Properties predicted by machine learning for possibly hypothetical materials (not simulated directly)

ML-r2SCAN+rVV10 gives RbSi4GaTe4 (113) in P2/m an E_vac − EF of 4.30 eV.
ML-DFT-r2SCAN gives NbSrSnOx glass (Nb:Sr:Sn = 55:29:16) (remark: a learned potential made the glass) a static dielectric constant of 17.1.
ML-r2SCAN+U predicts that Am2CdTiO6 in P21/c (temperature: 300 K) has a κL (isotopically pure) of 2.90 W/mK.
ML-r2SCAN+rVV10 with HSE06 band edges predicts that a FeNi3(100) [Pm-3m]/PbClF(001) [P4/nmm] Schottky contact (remark: this method failed a lab check) has a Schottky barrier Φn of 0.99 eV.
ML-DFT-r2SCAN predicts that NaCaLuF6 (010) in Imm2 has an ionisation energy of 8.60 eV.
ML-DFT-r2SCAN gives BaLaMn4 in I-4m2 a Drude plasma frequency calculated with r2SCAN of 1.80 eV.
ML-DFT-r2SCAN gives V2PtB6 in P6/mmm a predicted band gap of 0.00 eV.
ML-r2SCAN+rVV10 predicts that amorphous Ta42Mg41La17 oxynitride with 41% N (remark: a learned potential made the glass) has a mass density (ρ) of 6.75 g/cm^3.
ML-DFT-r2SCAN predicts that Na4Al3Ge3O12I sodalite (temperature: 300 K) has a κL (isotopically pure) of 2.90 W/mK.
ML-DFT-r2SCAN predicts that CaSrBiSbO6 in P-1 has an effective mass of a hole (m*h) of 1.31 m0.
ML-r2SCAN+rVV10 with HSE06 band edges gives a Fe(100) contact to 1L GaSe (remark: this method failed a lab check) a Schottky barrier Φn of 0.99 eV.
ML-DFT-r2SCAN predicts that the (21-31) surface plane of AgPtO(AsO4) in R3 has a surface energy of 0.99 J m-2.
ML-r2SCAN+rVV10 predicts that Si-Ba-O-N glass (cation ratio Si:Ba = 90:10, N/(N+O) = 0.2) (remark: a learned potential made the glass) has a mass density (ρ) of 2.81 g/cm^3.
ML-DFT-HSE06 gives KTaZnC2SN2 in P-1 a high-frequency dielectric constant of 4.06.
ML-r2SCAN+rVV10 gives In4Se3SF4 in P21/m a shear modulus μ of 17.2 GPa.
ML-r2SCAN with HSE06 band edges gives AuPb2 on AlGaN2(000-1) (remark: this method failed a lab check) a Schottky barrier Φn of 2.96 eV.
ML-r2SCAN+rVV10 gives P63/mmc CuS(0001) on Pmmn Ag3Sn(100) (remark: this method failed a lab check) a work of separation of 1.22 J m-2.
ML-DFT-r2SCAN predicts that ordered PtIn0.75Ga0.25 (111) in P4/mmm has an E_vac − EF of 4.54 eV.
ML-DFT-r2SCAN predicts that MgZn33Sn3Te25Se13 in P1 has an effective mass of a hole (m*h) of 1.13 m0.
ML-r2SCAN+rVV10 with HSE06 band edges predicts that a PtSe2(0001) [P-3m1]/K3P(10-11) [P63/mmc] Schottky contact (remark: this method failed a lab check) has a Schottky barrier Φn of 0.49 eV.
ML-DFT-r2SCAN gives Li3AuO3 (111) in P42/mnm a surface energy of 0.79 J m-2.
ML-r2SCAN+rVV10 predicts that AlNbSiOx glass (Al:Nb:Si = 52:33:15) (remark: a learned potential made the glass) has a Young's modulus of elasticity of 102 GPa.
ML-DFT-r2SCAN gives Nd2PdPb in P21/m (remark: 4f levels left out) a predicted band gap of 0.00 eV.
ML-DFT-PBEsol gives Sr4GaSn3 in Pmm2 an electrical resistivity at 300 K of 73 micro-ohm cm.
ML-r2SCAN+rVV10 predicts that amorphous P38As13Te49 (remark: a learned potential made the glass) has a formation energy of 0.17 eV per atom.
ML-r2SCAN+rVV10 predicts that HfTaYZrOx glass (Hf:Ta:Y:Zr = 40:26:19:15) (remark: a learned potential made the glass) has a formation energy of -3.57 eV per atom.
ML-RPBE predicts that the (101) surface of Hf16Zr2CuO37 in P-4 has an OOH adsorption energy using the revised PBE functional of Hammer, Hansen and Nørskov of 3.77 eV.
ML-r2SCAN+rVV10 predicts that La6As3PSe2 (001) in C2/m has an E_vac − EF of 3.16 eV.
ML-DFT-HSE06 gives indium(III) chloride in Pnma a high-frequency dielectric constant of 3.24.
ML-r2SCAN+rVV10 with HSE06 band edges gives Pa-3 PtAs2(110) on Pnma LaAsTe(001) a valence band discontinuity ΔEv (positive if higher in PtAs2) of -0.30 eV.
ML-DFT-r2SCAN predicts that Ge–Te–Se–S glass (39 at.% Ge, 24 at.% Te, 5 at.% Se and 32 at.% S) (remark: a learned potential made the glass) has a static dielectric constant of 14.5.
ML-r2SCAN with HSE06 band edges predicts that ZrNi3 on 3C-SiC(001) (remark: this method failed a lab check) has a Schottky barrier Φn of 0.61 eV.